* CrFe in contact with amorphous Al2O3, with 2 O/nm² at the interface: ML-r2SCAN (remark: a learned potential made the glass; this method failed a lab check) effective work function of the metal on the dielectric 4.39 eV
* amorphous aluminum hafnium silicon oxynitride (Hf/(Al+Hf+Si) = 0.33, Si/(Al+Hf+Si) = 0.08, N/(N+O) = 0.32): ML-r²SCAN+rVV10 (remark: a learned potential made the glass) elastic modulus (E) 167 GPa
* V solute in Ni at 550 K: ML-r2SCAN segregation free energy at grain boundaries (ΔF_seg) -0.19 eV
* orthorhombic Ge1 Hf1 Sn1 Te4 (space group Pnma): ML-r²SCAN+rVV10 bulk modulus K 28.7 GPa
* cubic O8 Sr6 V1 (space group Fm-3m): ML-r2SCAN bulk modulus K 94 GPa
* Ag2CoAsO4 (space group P1), interstitial Ru: an ML model of the study of a defect (r²SCAN, against HSE06's band edges) (remark: further charges may be stable) defect formation energy at mid-gap under the most favorable growth conditions 3.92 eV
* orthorhombic Cr1 Nd1 S3 (space group Imma), (112) slab: ML-r²SCAN+rVV10 (remark: 4f levels left out) ionisation energy 5.61 eV
* hexagonal Au1 C5 Co2 Ti5 (space group P6_3mc): ML-r2SCAN shear modulus G 123 GPa